Neural-network predictions (not first-principles results):

NaAlSe2 (space group I-42d), Na vacancy (V_Na) diffusion, ion charge: 1, path: the easiest by ML-r2SCAN on a learned potential's paths => Em 0.23 eV
C20H12N2O2 (space group P-1) by ML-r2SCAN+rVV10 => mh* 4.9 mₑ
Fr2Ho2Ta2ZnO10 (space group Pbcn) by ML-r²SCAN (remark: without LO-TO splitting) => highest-frequency Γ mode without LO–TO splitting 867 cm⁻¹
Zr2B4N(021) slab (space group Pbam) by an ML model of the study of adsorption in HSE06+D4 (starting from r2SCAN's structures) => F adsorption energy (HSE06+D4) -2.41 eV
Ni8HgSe4O17 (space group Pbcn) by ML-r2SCAN+U (remark: without LO-TO splitting) => highest-frequency Γ mode without LO–TO splitting 820 cm⁻¹
TiTa2Nb2 (space group C2/m) by ML-r²SCAN => compression modulus 170 GPa
CsGdSeS (space group P6_3mc) by ML-r2SCAN+rVV10 => mh* 1.21 mₑ
ZnGeO3 (space group R3c), Br in an interstitial position (Br_i) by an ML model of the study of a defect (r2SCAN, against HSE06's band edges) (remark: further charges may be stable) => defect formation enthalpy at mid-gap EF under the growth conditions most favourable to the defect 8.13 eV
Pd (001)/B-type pentoxide-type Nb2O5 (110) interface by ML-r2SCAN+rVV10 with HSE06 band edges => Ec − EF at the interface 1.57 eV
GaAlN2 (space group I-42d), Si on Ga's site by ML-r2SCAN with HSE06 band edges (remark: further charges may be stable) => (+/0) charge transition level above the VBM 4.23 eV
Ti3Mn3Al3Ir2Rh (space group P-1) by ML-HSE06 => predicted band gap Eg 0.18 eV
Ho2Cu2In (space group P4/mbm) by ML-r²SCAN => free-carrier plasma frequency 4.03 eV
ZrReAsOs4(111) slab (space group P2/m) by ML-LDA => surface energy γ 2.27 J/m2
ZrAl3 (space group Pm-3m) by ML-PBEsol => predicted band gap Eg 0.00 eV
Ca2Se2O7 (space group C2/m) by ML-r2SCAN+U => CBM effective mass 1.82 mₑ
La3ZnNi3N3 (space group P-1) by ML-r²SCAN => formation energy per atom -0.87 eV/atom